Mg$_{3}$B$_{3}$C(11$\bar{2}$0) slab [P$\bar{3}$m1, no. 164] by ML-DFT-r2SCAN -> vacuum work function 3.72 eV
VFe2Zn [Fm-3m], (210) surface by ML-DFT-r2SCAN -> vacuum work function 4.13 eV
Al$_{0.0625}$Ga$_{0.9375}$As$_{0.9375}$Sb$_{0.0625}$–Ga$_{0.5}$In$_{0.5}$P heterointerface on a (001) GaAs substrate by ML-HSE06 + spin-orbit coupling (remark: this method failed a lab check) -> E$_{c}$(second layer) - E$_{c}$(first layer) 0.17 eV
ZrCl4 [P2/c] by ML-r²SCAN+rVV10 -> hole effective mass m$_{h}$* 4.4 m₀
CaHgF$_{6}$(31$\bar{1}$) slab [C2/m, no. 12] by ML-DFT-r2SCAN -> γ$_{surf}$ 0.21 J m⁻²
AlGdGe₂O₉Pd [P2₁/c] by ML-DFT-r2SCAN -> predicted bandgap 1.97 eV
Zr$_{4}$SnN$_{2}$(023) slab [Cmcm, no. 63] by ML-DFT-r2SCAN -> vacuum work function 3.44 eV
MgAlTe$_{2}$ [P4$_{2}$/m, no. 84] by ML-r²SCAN+rVV10 -> ΔE$_{f}$ -0.59 eV per atom
amorphous Si$_{0.46}$Y$_{0.45}$La$_{0.09}$O$_{x}$ by an ML model of a learned potential -> ρ$_{mass}$ 4.12 g/cm³
Th3P4-type Th$_{3}$Sb$_{4}$(110) on a tetragonal CuInS$_{2}$(110) substrate by ML-r²SCAN+rVV10 with HSE06 band edges -> E$_{v}$(film) - E$_{v}$(substrate) 0.66 eV
Ag$_{2}$Zn$_{2}$SiO$_{5}$ [Cmcm, no. 63] by ML-DFT-r2SCAN -> high-frequency dielectric constant ε$_{∞}$ (r2SCAN) 4.08
C$_{24}$H$_{26}$N$_{4}$S$_{2}$ [P$\bar{1}$, no. 2] by ML-r²SCAN+rVV10 -> CBM effective mass 4.8 m₀